Machine-learning estimates, not calculations

[surrogate HSE06] beta-silicon nitride (P6₃/m), Mnᵢ-Ge(Si) associate: binding energy (positive if they attract) (Fermi level at the conduction band's bottom) = 0.02 eV
[estimated HSE06] zinc-blende indium(III) phosphide (F4̄3m), Coᵢ-B(In) associate: binding energy (positive if they attract) (Fermi level at the valence band's top) = 0.32 eV
[ML-HSE06] alpha-stannous oxide, Liᵢ-In(Sn) associate: binding energy (positive if they attract) (In_Sn(-1) + Li_i(+1) → In_Sn–Li_i(0)) = 0.3 eV
[surrogate HSE06] rock-salt magnesia, Kᵢ-Sn(Mg) associate: binding energy (positive if they attract) (Fermi level at the conduction band's bottom) = 0.93 eV
[ML-estimated HSE06] cubic gallium(III) arsenide, v(As)-Nb(Ga) associate: binding energy (positive if they attract) (between neutral defects) = 1.3 eV
[estimated HSE06] sinoite (disilicon dinitride oxide), vanadium interstitial neighboring an O-on-Si antisite: binding energy (positive if they attract) (Fermi level at the conduction band's bottom) = 2.85 eV
[estimated HSE06] 4H-silicon carbide, Oᵢ-Hf(C) associate: binding energy (positive if they attract) (Hf_C(+2) + O_i(+1) → Hf_C–O_i(+3)) = 1.52 eV
[ML-estimated HSE06] cubic zinc(II) selenide, v(Se)-W(Zn) associate: binding energy (positive if they attract) (between neutral defects) = 1.22 eV
[surrogate HSE06] m-hafnium dioxide, Fe(Hf)-C(O) associate: binding energy (positive if they attract) (C_O(+1) + Fe_Hf(-1) → C_O–Fe_Hf(0)) = 2.11 eV
[ML-estimated HSE06] zinc-blende SiGe (F4̄3m), Pt(Si)-F(Ge) associate, ordered mixed crystal: binding energy (positive if they attract) (F_Ge(0) + Pt_Si(-1) → F_Ge–Pt_Si(-1)) = 2 eV
[ML-predicted HSE06] bixbyite In2O3 (Ia-3), S on O's site next to interstitial O: binding energy (positive if they attract) (Fermi level at the conduction band's bottom) = 0.67 eV
[estimated HSE06] cubic boron arsenide (F4̄3m), Zr(B)-Sn(B) associate: binding energy (positive if they attract) (Fermi level at the valence band's top) = -0.48 eV